{"compound": "P4 Pb1 Si1 Zn2", "space_group": "I-4", "method": "ML-r2SCAN meta-GGA", "mean lattice thermal conductivity with one isotope of each element at 300 K by the Boltzmann equation in r2SCAN [W/(m K)]": 17.8}
{"compound": "S3 Sn1 Zn1", "space_group": "P2_1/m", "system": "300 K", "method": "ML-r2SCAN+rVV10", "isotopically pure lattice thermal conductivity [W/(m K)]": 4.5}
{"compound": "Al3 Li10 S18 Sb2 Sc3", "space_group": "C2", "system": "300 K", "method": "ML-r2SCAN meta-GGA", "isotopically pure lattice thermal conductivity [W/(m K)]": 1.52}
{"compound": "Bi2 Ni1 Pt1 S6", "space_group": "Pmm2", "system": "300 K", "method": "ML-r2SCAN+U", "isotopically pure lattice thermal conductivity [W/(m K)]": 4.2}
{"compound": "Al1 Cu3 O6 Sc2", "space_group": "P6_322", "system": "temperature: 300", "method": "ML-r2SCAN meta-GGA", "mean lattice thermal conductivity with one isotope of each element at 300 K by the Boltzmann equation in r2SCAN [W/(m K)]": 14.1}
{"compound": "K1 Li1 S1", "space_group": "P6_3/mmc", "method": "ML-r2SCAN meta-GGA", "mean lattice thermal conductivity with one isotope of each element at 300 K by the Boltzmann equation in r2SCAN [W/(m K)]": 3.9}
{"compound": "N1 Ni2 O7 V1", "space_group": "Cm", "system": "300 K", "method": "ML-r2SCAN+U", "isotopically pure lattice thermal conductivity [W/(m K)]": 2.53}
{"compound": "Ba1 S8 Sn3 Sr4", "space_group": "P4/mmm", "system": "300 K", "method": "ML-r2SCAN+rVV10", "isotopically pure lattice thermal conductivity [W/(m K)]": 2.08}
{"compound": "Ga1 O4 Ta1", "space_group": "C2/m", "method": "ML-r2SCAN meta-GGA", "mean lattice thermal conductivity with one isotope of each element at 300 K by the Boltzmann equation in r2SCAN [W/(m K)]": 9.2}
{"compound": "ordered Mg0.25Cd0.75Te", "space_group": "P-43m", "system": "temperature: 300", "method": "ML-r2SCAN+rVV10", "mean lattice thermal conductivity with one isotope of each element at 300 K by the Boltzmann equation in r2SCAN [W/(m K)]": 4.3}
{"compound": "As1 Ge2 Hg2 P3", "space_group": "C2", "method": "ML-r2SCAN+rVV10", "mean lattice thermal conductivity with one isotope of each element at 300 K by the Boltzmann equation in r2SCAN [W/(m K)]": 1.85}
{"compound": "C1 In1 La1 O1", "space_group": "P6_3mc", "system": "300 K", "method": "ML-r2SCAN meta-GGA", "isotopically pure lattice thermal conductivity [W/(m K)]": 9.9}
{"compound": "barium tetragermanate-type BaSi4O9", "space_group": "P321", "system": "300 K", "method": "ML-r2SCAN meta-GGA", "isotopically pure lattice thermal conductivity [W/(m K)]": 6.5}
{"compound": "Ca1 Mg1 O1 P2", "space_group": "Cmc2_1", "method": "ML-r2SCAN meta-GGA", "mean lattice thermal conductivity with one isotope of each element at 300 K by the Boltzmann equation in r2SCAN [W/(m K)]": 4.4}
{"compound": "B1 S3 Y1", "space_group": "R32", "system": "300 K", "method": "ML-r2SCAN meta-GGA", "isotopically pure lattice thermal conductivity [W/(m K)]": 1.77}
{"compound": "PtSnO4", "space_group": "I41md", "system": "at 300 K", "method": "ML-r2SCAN meta-GGA", "isotopically pure lattice thermal conductivity [W/(m K)]": 23.4}